Ca₂Al₂O₅(010) on SrS(100) by ML-r2SCAN+rVV10 → potential step due to the interface dipole 0.93 eV
P63/mmc Nb2AlC(10-10) on P21/c TaON(100) by ML-r2SCAN+rVV10 → potential step due to the interface dipole -0.83 eV
tetragonal ZrO₂(001) on BaMg₂Bi₂(0001) by ML-r2SCAN+rVV10 → potential step due to the interface dipole 0.09 eV
Pd₂Ge(101̄0) on Cu₂ZnSnSe₄(100) by ML-r2SCAN+rVV10 → potential step due to the interface dipole -0.32 eV
cubic GaN(110) on TbN(100) by ML-r2SCAN+rVV10 → potential step due to the interface dipole 1.60 eV
I4/mcm TiSb2(112) on F-43m BN(111)B, fit 2 by ML-r2SCAN+rVV10 → potential step due to the interface dipole -0.96 eV
YSi(010) on Au₂O₃(110) by ML-r2SCAN+rVV10 → potential step due to the interface dipole -3.37 eV
Li(110) on AgGaSe₂(101) by ML-r2SCAN+rVV10 → potential step due to the interface dipole -1.13 eV
AlGaN₂(110) [wurtzite (10-10)] on TlAsS₂(001) by ML-r2SCAN+rVV10 → potential step due to the interface dipole 0.22 eV
TmTl(110) on Pb₂ZrHfO₆(100) (I4mm) [perovskite (110)] by ML-r2SCAN+rVV10 → potential step due to the interface dipole 0.42 eV
P63mc BeO(10-10) on I4122 CdAs2(100) by ML-r2SCAN+rVV10 → potential step due to the interface dipole -0.29 eV
trigonal La₂O₃(0001) on BaZnF₄(110), coincidence cell 2 by ML-r2SCAN+rVV10 → potential step due to the interface dipole -0.31 eV
GaP(110) on SrCuAs(101̄0) by ML-r2SCAN+rVV10 → potential step due to the interface dipole 0.85 eV
PrOBr(001) on BiOBr(001), coincidence cell 2 by ML-r2SCAN+rVV10 → potential step due to the interface dipole 0.11 eV
Hf₂Te(001) on Na₂Se(111) by ML-r2SCAN+rVV10 → potential step due to the interface dipole 1.40 eV
MgCl₂(0001) on CaTiO₃(100) by ML-r2SCAN+rVV10 → potential step due to the interface dipole -0.11 eV